All values below are estimates from a machine-learned model of what the named method would give, not calculations or measurements. Some random noise has been added.

Our ML-HSE06 estimate of the neutral-pair binding energy for an interstitial C atom as a nearest neighbour of the B-on-Ge substitution in quartz-type GeO2 is 3.7 eV.
For the nearest-neighbour configuration of interstitial Fe and an empty Ga lattice site in zinc-blende GaSb, ML-HSE06 gives the neutral binding energy (referenced to the two isolated neutral defects, positive if pairing is favoured) as 2.89 eV.
Within ML-HSE06, the pair binding energy for the O vacancy and Ga on the Hf sublattice on neighbouring sites in HfSiO4 (I41/amd) (remark: all defects neutral) comes to about 4.03 eV.
The ML-HSE06 number for the binding energy (cost of moving the two defects far apart, all species neutral) of the nearest-neighbour configuration of substitutional Pt on the B site and the S-on-As substitution in zinc-blende BAs is 1.1 eV.
Estimated defect binding energy (pair and separate parts all uncharged, positive means bound) for an interstitial O atom and Ru at an interstitial site in adjacent positions in the θ-Al2O3 lattice (ML-HSE06): 4.00 eV.
In the case of the Co_i defect with Na at an interstitial site as its nearest neighbour in zinc-blende AlAs, the neutral complex binding energy from ML-HSE06 is about 1.01 eV.
In this work, the pair dissociation energy (energy needed to split the neutral pair into isolated neutral defects) for P on the Ga sublattice with one Mo atom in an interstitial position as its nearest neighbour in InGaAs2 at the ML-HSE06 level is 2.1 eV.
The short answer is that the ML-HSE06 binding energy (drop in energy from two distant neutral defects to one neutral pair) for the nearest-neighbour pair of a single Br atom replacing O and Sr substituting for In in bixbyite In2O3 is 3.2 eV.
ML-HSE06 binding energy (energy released when two neutral defects form a neutral pair) for the Fe_Ti substitutional defect and one Bi atom in place of a host O atom side by side in rutile TiO2: 2.53 eV.
ML-HSE06 predicts the pair binding energy (neutral charge states, negative if unbound) for Cu at an interstitial site directly beside an extra Hf atom between lattice sites in SnO to be -0.2 eV.
Estimated pair stabilization energy (energy saved by combining two neutral defects into a neutral complex) for a complex of one Fe atom in place of a host Al atom and an extra Pd atom between lattice sites at nearest-neighbour separation in LaAlO3 (ML-HSE06): about 1.0 eV.
The ML-HSE06 functional places the pairing energy (isolated neutral defects minus neutral pair, positive if bound) for monoclinic ZrO2 containing La substituting for Zr and the As_O substitutional defect as nearest neighbours at about 0.6 eV.
Evaluating the neutral complex binding energy for the first-neighbour pair formed by substitutional Ba on the Si site and the Sn_Zr substitutional defect in ZrSiO4 (I41/amd) with ML-HSE06 gives 0.5 eV.
The ML-HSE06 prediction for the pair stabilization energy (energy saved by combining two neutral defects into a neutral complex) of one O atom in place of a host Se atom and an adsorbed Ta atom in adjacent positions in the monolayer MoSe2 lattice is about 1.61 eV.
The ML-HSE06 prediction for the binding energy (separated minus paired, all defects neutral) of a defect pair in bixbyite Y2O3 with one vanadium atom in an interstitial position next to the Fe_i defect is 1.7 eV.
For reference, the ML-HSE06 neutral-pair binding energy (positive when the pair is more stable than its separate neutral parts) for GaN with an interstitial Zr atom sitting right next to the O-on-N substitution is about 0.0 eV.
The entry for an extra Pd atom on the monolayer adjacent to an extra Mn atom on the monolayer in monolayer MoSe2 records the ML-HSE06 pair dissociation energy (energy needed to split the neutral pair into isolated neutral defects) as 1.17 eV.
